Rough figures, taken from calculations and perturbed at random

When the first-neighbour pair formed by Sr on the Zr sublattice and Al occupying one Zr site in monoclinic ZrO2 is calculated with approximate HSE06 (remark: the host may rearrange around Al_Zr–Sr_Zr(0); the host may rearrange around Sr_Zr(0)), the complex binding energy for total charge 0 is 1.09 eV.

When the 1NN complex of N occupying one O site with a vacancy left by a missing La atom in hexagonal La2O3 is calculated with approximate HSE06 (remark: the host may rearrange around N_O–v_La(0); the host may rearrange around N_O(+3); N_O(+3) may not be converged), the complex binding energy for total charge 0 is 2.96 eV.

When the Ca_Ga-H_i complex in monoclinic Ga2O3 is calculated with approximate HSE06, the energy gain upon Ca_Ga(0) + H_i(+1) → Ca_Ga–H_i(+1) is 0.8 eV.

We ran approximate HSE06 on the nearest-neighbour configuration of the C-on-O substitution and substitutional Nb on the Hf site in monoclinic HfO2 and found that its binding energy for C_O(+2) + Nb_Hf(+1) → C_O–Nb_Hf(+3) is 0.71 eV.

We ran approximate HSE06 on the 1NN complex of an extra H atom between lattice sites with Al at a site normally held by Y in cubic Y2O3 [Ia-3] and found that its binding energy (positive if they attract) (Fermi level at the conduction band's bottom) is -0.23 eV.

We ran approximate HSE06 on a C_i interstitial next to interstitial O in c-Si and found that its binding energy evaluated at the conduction band's bottom is 1.45 eV.

When N on the O sublattice and substitutional F on the O site on neighbouring sites in HfZrO4 [Pc] (an ordered alloy) is calculated with approximate HSE06, the binding energy (positive if they attract) (between neutral defects) is 3.6 eV.

When the Ca_Al substitutional defect with substitutional Zn on the Al site as its nearest neighbour in wurtzite AlN is calculated with approximate HSE06, the binding energy of the complex formed via Ca_Al(0) + Zn_Al(0) → Ca_Al–Zn_Al(0) is 0.1 eV.